Compound	Space group	Functional	Electron band mass [m_e]
K₂Mn₃V₂O₈(CO₃)	P6₃/m	ML-r2SCAN+U	8.5
Cs₂Cd₃Br₈	C2/m	ML-r2SCAN+rVV10	0.40